Estimated by a model fitted to DFT

We ran estimated r2SCAN+rVV10 on iron rhodium (100)/silver gallium telluride (110) (remark: this method failed a lab check: work of separation) and found that its work of separation (WoS) is 2.1 J m-2.
We ran estimated r2SCAN+rVV10 on hafnium silicate (101)/CdZnTe2(100) [zincblende (110)] and found that its work of separation (WoS) is 0.53 J m-2.
When R-3m Sr2NI(10-14) on P-31m BaSb2O6(11-20) is calculated with estimated r2SCAN+rVV10, the work of separation (WoS) is 0.77 J m-2.
When rhenium(10-10)/strontium stannate (010) is calculated with estimated r2SCAN+rVV10 (remark: this method failed a lab check: work of separation), the work of separation (WoS) is 2.59 J m-2.
When Cu3Au(111) on LaInO3(100) (orthorhombic perovskite structure) is calculated with estimated r2SCAN+rVV10 (remark: this method failed a lab check: a work of adhesion's change between two substrates), the interfacial cleavage energy is 1.26 J m-2.
When Bi2GeO5(110)/AlInN2(010) [wurtzite (10-10)] is calculated with estimated r2SCAN+rVV10, the work of separation (WoS) is 1.94 J m-2.
When ErMg(110)/manganese(II) oxide (100) is calculated with estimated r2SCAN+rVV10 (remark: this method failed a lab check: work of separation), the work of separation (WoS) is 1.93 J m-2.
We ran estimated r2SCAN+rVV10 on SrGa4(101)/nickel monosilicide (001) and found that its work of separation (WoS) is 2.15 J m-2.